Estimates, from a fitted model

# ML-estimated melting point [K]; ML-estimated heat conductivity [W/(m K)]; ML-estimated volume per atom [Å³]; ML-estimated Young's modulus E [GPa]
SnTl2As2O6: 891 1.30 16.94 53
Gd0.94Eu0.06S1.01O0.015: 2461 10.5 21.9 118
CaSb: 1491 2.09 31.5 58
Li3Sc2Cl9: 781 1.66 22.5 29.5
PPbAu3: 881 11.8 20.1 52
Rb3YCl6 [Fm-3m, #225]: 1063 0.99 34.9 20.0
F: 78.0 2.33 15.15 8.9
YbTa3O9: 2239 3.21 12.06 218
Na3P2I9: 589 0.464 37.8 15.3
Y0.99Gd0.01W1.01O0.015: 1917 12.7 22.5 106
Zn0.422Ga0.4006Al0.0124S: 1371 3.53 20.2 72
EuPd5: 1851 33.1 17.68 138
RbZrZnF7: 1060 1.34 14.60 65
Er3MnCoSi6B2: 1674 6.0 14.83 220
Rb3PrI6: 882 0.466 48.4 13.1
PdCl4: 386 3.26 24.2 20.5
SrSe2Br8Cl2: 481 0.469 33.0 16.5
SrCaO2: 2662 8.2 15.38 165
CaAl: 1167 32.1 26.8 59
Na3Nb3ZnCl20: 591 0.79 26.1 19.7
GaHgCl4: 491 0.64 28.2 17.4
As4Hg2K8LuP: 1047 0.71 32.6 27.6
Li2MgSiS4: 1281 3.63 20.0 50
BeRu: 2224 89 10.66 329
Gd2Te3O12: 1521 2.99 12.98 148
ZrNb2: 2038 16.2 19.80 65
SIn2: 769 3.04 24.6 44.6
OsH5: 479 4.75 7.61 65
Sb2Rh3SO: 1345 4.43 16.67 132
Lu2Au5F21: 644 1.26 15.10 31.3
La3ScSi2O10: 2167 2.74 13.56 156